A fitted model's guesses for known or invented materials.

crystal	space group	case	functional	remark	result
Er2LuC2	R-3m	C and Lu on each other's sites, charge: 0	ML-r2SCAN meta-GGA	-	ΔE for site exchange of a nearby atom pair 8.57 eV
CuAl2AsSe2	No. 119	(001) surface plane	ML-r2SCAN meta-GGA	-	ionization potential (IP) 5.12 eV
body-centered cubic Ga	No. 229	dilute Ru impurity	ML-r2SCAN meta-GGA	-	E_sol relative to the pure solute element -0.69 eV
Co(0001) on Al2SiO5(101) (andalusite structure)	-	-	ML-r²SCAN+rVV10 with HSE06 band edges	-	n-type barrier height 2.93 eV
ScW2Re2C4	P63mc	(10-10) surface	ML-r2SCAN meta-GGA	-	surface formation energy 2.86 J m⁻²
CdZrBr6	No. 163	(0001) surface plane	ML-r²SCAN+rVV10	-	ionization potential (IP) 7.42 eV
SnN2O6	No. 4	neutral nitrogen monovacancy, N-rich	ML-r2SCAN meta-GGA	-	E_form 1.71 eV
Ta2O5(100) [C2/c] with a SrCO3(001) [Pnma] overlayer	-	-	ML-r²SCAN+rVV10	this method failed a lab check	work of separation 0.82 J m⁻²
Ba4Hf3TiO12	No. 107	-	ML-r²SCANh	-	high-frequency dielectric constant 4.39
VW	No. 129	(103) surface plane	ML-r2SCAN meta-GGA	-	surface formation energy 3.34 J m⁻²
LaIrTi	No. 62	-	ML-r2SCAN meta-GGA	-	elastic shear modulus 22.5 GPa
CuMgO2	No. 53	neutral magnesium monovacancy, Mg-rich	ML-r²SCAN+rVV10	-	E_form 6.90 eV
Rb8HfS4	No. 216	-	ML-r²SCAN+rVV10	-	elastic shear modulus 3.60 GPa
Cr(110) on TiO2-ended SrTiO3(001) (cubic perovskite structure)	-	-	ML-r²SCAN+rVV10	this method failed a lab check	work of separation 2.03 J m⁻²
PtIrS4	No. 12	-	ML-r²SCAN+rVV10	-	ΔHf -0.42 eV per atom
HgBe3Te4	Pmn21	(120) surface	an ML model of the study of adsorption in HSE06 (starting from r²SCAN+rVV10's structures)	-	CO adsorption energy (HSE06) -0.69 eV
KLi7SO3	No. 139	-	ML-HSE06 hybrid DFT	-	predicted band gap 5.01 eV
GaAl4Sb5	No. 82	(211) surface plane	ML-r2SCAN meta-GGA	-	surface formation energy 0.70 J m⁻²
Co47Fe42Zr11 metallic glass	-	-	ML-r2SCAN meta-GGA	a learned potential made the glass; the modulus is about 15% above a fully relaxed glass's	E 144 GPa
SrMnO2(O2)	No. 8	-	ML-r2SCAN meta-GGA	-	ΔHf -2.04 eV per atom
KFeGaF6	No. 15	(20-1) surface plane	ML-r²SCAN+U+rVV10	-	ionization potential (IP) 4.49 eV
H29C16N13O10	No. 67	-	ML-r²SCAN+rVV10	-	hole effective mass mh* 5.9 m0
Mg4AuHg	No. 26	-	ML-r2SCAN meta-GGA	-	electrical resistivity at 300 K 10.0 μΩ-cm
Ti2CCl2/single-layer WSi2N4	-	-	ML-r²SCAN+rVV10	-	energy per unit area to separate the interface into unrelaxed slabs 0.29 J m⁻²
Er4CoCd	No. 216	(331) surface plane	ML-r2SCAN meta-GGA	-	surface formation energy 1.23 J m⁻²
NaNH2	No. 18	-	ML-vdW-DF3-opt2	-	predicted band gap 2.18 eV
CaZnSnN2	No. 100	-	ML-r2SCAN meta-GGA	without LO-TO splitting	ω_max(Γ) 617 1/cm
In in hcp Co at 800 K	-	-	ML-r2SCAN meta-GGA	-	grain boundary segregation free energy -0.58 eV
ZnIn2TiO6	Pmmn	Sn on In's site	ML-r²SCAN with HSE06 band edges	further charges may be stable	(-1/0) level relative to the valence band maximum 3.72 eV
PrAlO3(10-14) [R-3c]/FeF2(001) [P4_2/mnm]	-	-	ML-r²SCAN+rVV10 with HSE06 band edges	4f levels left out	valence band lineup (PrAlO3 measured from FeF2) -1.59 eV
SrCuGaPt2	I-4m2	-	ML-r2SCAN meta-GGA	-	predicted band gap 0.00 eV
Th3Zr16Ti6Ge6C13	Pm	(011) surface	ML-r2SCAN meta-GGA	-	work function φ 3.42 eV